Machine-learning estimates, not calculations

Q: What does ML-HSE06 give for a vacancy of N next to interstitial F in wurtzite GaN [P63mc]?
A: The complex binding energy (V$_{N}^{+1}$ + F$_{i}^{-1}$ ⇌ (V$_{N}$–F$_{i}$)$^{0}$, positive means attraction) is 1.72 eV.

Q: What does ML-estimated HSE06 give for calcium incorporated on the gallium sublattice next to scandium incorporated on the gallium sublattice in monoclinic gallium sesquioxide?
A: The complex binding energy (Ca$_{Ga}^{-1}$ + Sc$_{Ga}^{0}$ ⇌ (Ca$_{Ga}$–Sc$_{Ga}$)$^{-1}$, positive means attraction) is 0.05 eV.

Q: What does estimated HSE06 give for potassium incorporated on the boron sublattice next to scandium incorporated on the boron sublattice in h-boron nitride [P6$_{3}$/mmc, #194]?
A: The complex binding energy (Fermi energy at the conduction band edge, positive means attraction) is 0.41 eV.

Q: What does ML-predicted HSE06 give for silicon incorporated on the tellurium sublattice next to a tellurium vacancy in zinc-blende cadmium(II) telluride [F$\bar{4}$3m, #216]?
A: The complex binding energy (Fermi energy at mid-gap, positive means attraction) is 1.08 eV.

Q: What does ML-predicted HSE06 give for calcium incorporated on the silicon sublattice next to a manganese interstitial in zirconium(IV) silicate [I4$_{1}$/amd, #141]?
A: The complex binding energy (Ca$_{Si}^{-2}$ + Mn$_{i}^{+2}$ ⇌ (Ca$_{Si}$–Mn$_{i}$)$^{0}$, positive means attraction) is 2.32 eV.

Q: What does ML-predicted HSE06 give for calcium incorporated on the indium sublattice next to selenium incorporated on the phosphorus sublattice in zinc-blende indium monophosphide [F$\bar{4}$3m, #216]?
A: The complex binding energy (neutral defects, positive means attraction) is 1.9 eV.

Q: What does estimated HSE06 give for substitutional aluminum next to a lithium interstitial in cubic diamond (carbon)?
A: The complex binding energy (Fermi energy at the conduction band edge, positive means attraction) is 0.96 eV.

Q: What does ML-estimated HSE06 give for chlorine incorporated on the oxygen sublattice next to zinc incorporated on the indium sublattice in bixbyite diindium trioxide?
A: The complex binding energy (Cl$_{O}^{+1}$ + Zn$_{In}^{0}$ ⇌ (Cl$_{O}$–Zn$_{In}$)$^{+1}$, positive means attraction) is 0.68 eV.

Task: estimate the estimated HSE06 result for Lu on Si's site next to O on C's site in 4H-SiC [P63mc].
Answer: complex binding energy (Lu$_{Si}^{-1}$ + O$_{C}^{+1}$ ⇌ (Lu$_{Si}$–O$_{C}$)$^{0}$, positive means attraction) 2.28 eV

Q: What does surrogate HSE06 give for barium incorporated on the zinc sublattice next to indium incorporated on the zinc sublattice in wurtzite zinc monoxide?
A: The complex binding energy (Ba$_{Zn}^{0}$ + In$_{Zn}^{+1}$ ⇌ (Ba$_{Zn}$–In$_{Zn}$)$^{+1}$, positive means attraction) is -0.01 eV.

Q: What does ML-estimated HSE06 give for substitutional bromine next to a lithium interstitial in diamond cubic elemental silicon [Fd$\bar{3}$m, #227]?
A: The complex binding energy (Fermi energy at the conduction band edge, positive means attraction) is 0.82 eV.

Q: What does ML-HSE06 give for aluminum incorporated on the hafnium sublattice next to a nitrogen interstitial in baddeleyite-type hafnium(IV) oxide?
A: The complex binding energy (Al$_{Hf}^{-1}$ + N$_{i}^{-1}$ ⇌ (Al$_{Hf}$–N$_{i}$)$^{-2}$, positive means attraction) is 0.33 eV.